Surrogate-model predictions

With estimated HSE06, we obtain for the Nb-on-Hf substitution next to one Zr atom in place of a host Hf atom in polar orthorhombic HfO2 (remark: shallow levels aren't counted) a 0/-1 level relative to the VBM of 4.51 eV.

With ML-predicted HSE06, we obtain for the 1NN complex of substitutional Ba on the Al site with the Y-on-Al substitution in wurtzite AlN (remark: shallow levels aren't counted) a +2/+1 level, VBM-referenced of 0.13 eV.